Estimates, from a fitted model

# ML-estimated bandgap [eV]; ML-estimated modulus of rigidity [GPa]; ML-estimated enthalpy of formation ΔH_f [eV atom⁻¹]; ML-estimated Debye temperature [kelvin]
Sr0.98Nd0.02Al2O4: 6.69, 49, -3.46, 503
PtC4O2I2 (space group C2/c): 2.20, 7.2, -0.19, 141
AlCdSSb: 1.39, 24, -0.56, 240
SnS1.6Se0.4: 1.91, 21, -0.52, 217
Al1.7Co0.3O3: 4.29, 140, -3.17, 911
Cu3GaLiS4 (space group P-43m): 2.33, 28, -0.71, 331
Zn0.9Cd0.1S: 3.39, 30, -1.02, 325
Bi2Rb2Te5Zn: 0.62, 12, -0.59, 138
Er2ZrS5: 1.53, 46, -2.12, 314
SrBr1.94Cl0.06H2O: 5.89, 14, -1.79, 220
Cu0.68Ag0.3In0.99Ga0.01Te2: 0.93, 18, -0.31, 183
BrErS: 3.78, 16, -2.29, 187
KMg3FeF9: 5.65, 44, -3.47, 522
O4RhSc: 0.86, 74, -2.09, 523
Cl6Pb4S: 3.13, 13, -1.10, 150
Li2Pt3Se4: 1.04, 19, -0.66, 186
P0.05N0.95: 5.91, 2.5, 0.44, 150
Cs2AgBiBr5.2I0.8: 2.23, 9, -1.23, 133
AgBiBr1.91Cs2I4.09: 2.01, 8, -1.06, 122
AlO6OsSr2: 1.36, 90, -2.67, 498
Mg2NiTe6: 0.54, 19, -0.48, 207
GeMnO4Sr: 3.33, 40, -2.48, 406
Bi1.47Sb0.53Te3: 0.15, 19, -0.15, 161
GeHfO6Sr2: 4.98, 90, -3.20, 504
Zn0.24Mn0.76Ga2Se4: 2.49, 22, -0.79, 237
PrCuPS3: 2.23, 29, -1.20, 289
HfHg2S4: 1.85, 18, -0.86, 169
Ni0.03Mn0.97CO3: 4.86, 48, -1.83, 528
Br4Cr3S7: 1.19, 13, -0.69, 214
Rb0.2Na1.8Te: 2.50, 11, -1.09, 199
As3Ca3Cd6In4P7: 1.02, 31, -0.52, 254
K1.8Rb0.2S: 2.46, 10, -1.33, 234